Formula	Symmetry	Method	Total magnetic moment per atom [μB/atom]
hexagonal Zr2SiSe2	P6_3mc, #186	ML-vdW-DF-cx	0.000
orthorhombic Rb3Ra4Tl2TeF15	Ima2, #46	ML-r2SCAN+rVV10	0.000
rhombohedral Mg3LaSbTe2Po	R3m, #160	ML-r2SCAN+rVV10	0.000
AlSb2	R-3m	ML-r2SCAN+rVV10	0.000